# Properties predicted by machine learning for possibly hypothetical materials

compound; space group; theory; formation energy [eV/atom]
monoclinic Ca₂MnS₈Ta₂; C2/c, No. 15; ML-r2SCAN+U; -1.46
monoclinic Ge₄INi₂; C2/m, No. 12; ML-r2SCAN+rVV10; -0.11